Machine-learning estimates, not calculations

{"formula": "Pm-3m LaSn3(110) on P4/nmm CaHCl(001)", "xc": "ML-r2SCAN+rVV10", "remark": "this method failed a lab check: work of separation", "work of separation per unit area [J/m^2]": 0.3}
{"formula": "tetragonal BaMoO4(001)/trigonal Pr2O3(0001) stack", "xc": "ML-r2SCAN+rVV10", "work of separation per unit area [J/m^2]": 0.95}
{"formula": "tetragonal Pd4Se(001)/cubic SrO(100) stack", "xc": "ML-r2SCAN+rVV10", "remark": "this method failed a lab check: work of separation", "work of separation per unit area [J/m^2]": 1.82}
{"formula": "interface between Zn(0001) and Ti-terminated 312 MAX-structured Ti3AlC2(0001)", "xc": "ML-r2SCAN+rVV10", "remark": "this method has passed no lab check, and failed one on pairs that react", "interface separation energy [J/m^2]": 3.39}
{"formula": "rhombohedral RbSmO2(0001)/trigonal Te(10-10) stack", "xc": "ML-r2SCAN+rVV10", "work of separation per unit area [J/m^2]": 0.43}
{"formula": "tetragonal BiOF(001)/cubic AlP(110) stack", "xc": "ML-r2SCAN+rVV10", "work of separation per unit area [J/m^2]": 1.17}
{"formula": "tetragonal Nb5Ge3(110)/orthorhombic P2O5(100) stack", "xc": "ML-r2SCAN+rVV10", "remark": "this method failed a lab check: work of separation", "work of separation per unit area [J/m^2]": 0.87}
{"formula": "R-3m KErS2(0001) on I41/amd ScPO4(100)", "xc": "ML-r2SCAN+rVV10", "work of separation per unit area [J/m^2]": 0.34}
{"formula": "α-Pt2Si(101)/orthorhombic ZrTe5(010) stack", "xc": "ML-r2SCAN+rVV10", "work of separation per unit area [J/m^2]": 0.89}
{"formula": "bcc Ta(100)/monoclinic Nb2Se(100) stack", "xc": "ML-r2SCAN+rVV10", "work of separation per unit area [J/m^2]": 3.12}
{"formula": "R-3 Pd20Te7(11-20) on P4/mmm TiAl(001)", "xc": "ML-r2SCAN+rVV10", "work of separation per unit area [J/m^2]": 4.26}
{"formula": "CsCl-type ThTe(110)/trigonal CaMg2As2(0001) stack", "xc": "ML-r2SCAN+rVV10", "remark": "this method failed a lab check: work of separation", "work of separation per unit area [J/m^2]": 1.01}
{"formula": "cubic MgSe(100)/zinc-blende BeTe(100) stack", "xc": "ML-r2SCAN+rVV10", "work of separation per unit area [J/m^2]": 0.93}
{"formula": "rock-salt ThP(100)/orthorhombic Y3Ge5(010) stack", "xc": "ML-r2SCAN+rVV10", "work of separation per unit area [J/m^2]": 1.22}
{"formula": "orthorhombic AlInN2(100) [wurtzite (11-20)]/cubic Rb2Te(111) stack", "xc": "ML-r2SCAN+rVV10", "work of separation per unit area [J/m^2]": 0.42}
{"formula": "Pbca PdS2(001) on R-3m NaErS2(10-14)", "xc": "ML-r2SCAN+rVV10", "work of separation per unit area [J/m^2]": 0.48}
{"formula": "I4/mmm Th2N2Te(101) on F-43m SiC(110)", "xc": "ML-r2SCAN+rVV10", "work of separation per unit area [J/m^2]": 1.18}
{"formula": "P21/m TaS3(10-2) on P63/mmc TiSe(10-10)", "xc": "ML-r2SCAN+rVV10", "work of separation per unit area [J/m^2]": 0.88}
{"formula": "R-3m B13C2(0001) on P6/mmm LaGa2(0001)", "xc": "ML-r2SCAN+rVV10", "work of separation per unit area [J/m^2]": 3}
{"formula": "cubic VN(100)/cubic LaPt2(111) stack", "xc": "ML-r2SCAN+rVV10", "work of separation per unit area [J/m^2]": 2.09}
{"formula": "interface between Y(0001) and wurtzite-structured BeO(11−20)", "xc": "ML-r2SCAN+rVV10", "remark": "this method failed a lab check: a work of adhesion's change between two substrates", "interface separation energy [J/m^2]": 1.2}
{"formula": "orthorhombic HfSi(001)/hcp Os(10-11) stack", "xc": "ML-r2SCAN+rVV10", "work of separation per unit area [J/m^2]": 4.61}
{"formula": "rhombohedral Bi(01-12)/cubic SnTe(110) stack", "xc": "ML-r2SCAN+rVV10", "remark": "this method failed a lab check: work of separation", "work of separation per unit area [J/m^2]": 0.44}
{"formula": "cubic LaRu2(110)/cubic TiC(100) stack", "xc": "ML-r2SCAN+rVV10", "work of separation per unit area [J/m^2]": 3.15}